Estimates, from a fitted model

Columns: ML-estimated lattice constant c [Angstrom]; ML-estimated nanoindentation hardness [gigapascals]; ML-estimated energy of formation [eV per atom]; ML-estimated highest phonon frequency [cm⁻¹]
P63/mmc Ti3Si0.77Ge0.23C2: 18.74 3.4 -0.90 681
R-3 CaH6C5Cu4: 8.96 3.2 0.03 2723
CdCe2F2Te (R3, no. 146): 11.77 3.2 -2.56 248
ScCu2Bi2Mo2S4 (I4/mmm, no. 139): 13.41 2.9 -0.68 409
CaP2Pt2 (I4/mmm, no. 139): 10.38 5.4 -0.89 458
Y5Al3 (I4/mcm, no. 140): 10.86 3.4 -0.45 267
La4InSbO9 (P41212, no. 92): 10.51 6.2 -3.07 671
VWO4 (I41/amd, no. 141): 6.81 12 -2.36 798
La2MnPtO6 (R-3, no. 148): 12.45 7.7 -2.61 625
CaBiBrO2 (I4/mmm, no. 139): 13.15 2.0 -2.09 571
I4/mmm Ho2PO2: 13.37 7.0 -3.10 577
TbBaCl6 (P42/m, no. 84): 6.82 1.0 -2.57 272
P-6 LiCdCrO3: 7.29 5.8 -2.00 628
LaPd2P2C (I4/mmm, no. 139): 7.81 5.4 -0.72 835
Ce3HfBi5 (P63/mcm, no. 193): 6.24 2.4 -0.88 168
P42/mnm Zr1.95Ni2Ge1.05: 4.460 11 -0.74 283